Compound	Space group	Theory	Pugh's ductility index (B/G)
LiRuSi$_2$O$_6$	P2$_1$/c, #14	ML-r2SCAN+U	1.79
intermetallic Zr$_4$VPt$_5$	P4/mmm, #123	ML-r2SCAN	2.56
intermetallic WMn$_2$Be	Cmcm, #63	ML-r2SCAN	1.41
La$_2$Rh$_4$AsSi$_3$	P-4m2, #115	ML-r2SCAN	2.42
Ni$_9$Ga$_2$S$_2$ (nickel gallium sulfide)	I-4m2, #119	ML-r2SCAN	2.56
intermetallic Y$_3$IrIn$_2$	P-3m1, #164	ML-r2SCAN	3.01
bismuth cobaltate	P-3m1, #164	ML-r2SCAN	2.49
BaTi$_8$Si$_8$SbSe$_6$	P3m1, #156	ML-r2SCAN	1.46
AgSnTeO$_6$	P-31c, #163	ML-r2SCAN	2.81
GaBi$_6$B$_4$IrC$_3$	P3m1, #156	ML-r2SCAN	1.70
intermetallic HfSn	Cmcm, #63	ML-r2SCAN	3.30
antiperovskite Nd$_3$PbC	-	ML-r2SCAN+rVV10	1.40
Ba$_3$CaTiWO$_9$	P6$_3$mc, #186	ML-r2SCAN	2.13
intermetallic Ca$_8$Al$_{12}$Ag	P6$_3$/mmc, #194	ML-r2SCAN	1.48
ZnAgSn$_4$Pd$_{17}$Au$_2$	P1, #1	ML-r2SCAN	3.73
K$_3$Bi$_2$Cl$_9$ (potassium bismuth chloride)	P-3m1, #164	ML-r2SCAN+rVV10	2.35
Sr$_3$Te$_2$S	P-3m1, #164	ML-r2SCAN+rVV10	1.55
intermetallic La$_3$AlSn$_3$	Cmcm, #63	ML-r2SCAN	1.84
intermetallic Y$_3$Au$_4$Ga$_4$	Immm, #71	ML-r2SCAN	2.46
La3Rh2Cu2Si4	Immm	ML-r2SCAN	1.73
intermetallic Sr$_3$InZn$_2$	P4/mmm, #123	ML-r2SCAN	1.49
ScCuNb2O7Br	P4/mmm	ML-r2SCAN	2.48
Ba5(AsO4)3Cr	P21/m	ML-r2SCAN	2.18
MoSb2	C2/m	ML-r2SCAN+rVV10	1.55
Ca4Ir3Bi	I4/mmm	ML-r2SCAN	2.36
PrSc4CuIrPd	P23	ML-r2SCAN	3.20
ZrRu$_6$P$_4$ (zirconium ruthenium phosphide)	P-6m2, #187	ML-r2SCAN	2.37
Ca$_2$La$_6$Cu$_3$IrO$_{16}$	C2/m, #12	ML-r2SCAN	2.55
orthorhombic scandium tungstate	-	ML-r2SCAN	1.52
intermetallic PtAg$_{15}$	P-6m2, #187	ML-r2SCAN	3.47
La$_3$In$_{12}$GaCo$_3$B$_2$	F-43m, #216	ML-r2SCAN	1.76
intermetallic TiVCd$_2$	Amm2, #38	ML-r2SCAN	2.23